Estimates for ideal, clean interfaces

Task: estimate the estimated r²SCAN+rVV10 result for TiC (100) (Fm$\bar{3}$m) on an Ir$_2$P (110) (Fm$\bar{3}$m) substrate.
Answer: separation work 2.8 J m⁻²

Q: What does estimated r²SCAN+rVV10 give for I4/mmm Sr4P2O(101) on P63/mmc BaNiO3(10-10)?
A: The separation work is 1.3 J m⁻².